Estimates, from a fitted model

Columns: ML-estimated band gap [electron-volts]; ML-estimated enthalpy of formation [eV/atom]; ML-estimated thermal conductivity [W/(cm K)]; ML-estimated θ_D [K]; ML-estimated highest zone-centre phonon frequency [cm^-1]
TiO1.8S0.2 = 2.1 -3.08 0.0328 599 750
KInTe₃O₈ (P-1, No. 2) = 3.9 -1.43 0.0135 241 770
HfCuSnS₄ = 1.0 -1.02 0.0112 250 350
RbZn2Ga3O7 = 3.7 -2.09 0.0391 387 790
Cu₂MgSnSe₄ = 1.2 -0.62 0.0266 238 290
CTe₁.₂₆O₀.₇₄ = 2.7 0.02 0.0332 126 1900
NaSn₂S₃O₆ = 3.3 -1.46 0.0199 272 860
P63mc Mg0.4Zn0.6O = 4.1 -2.32 0.192 490 610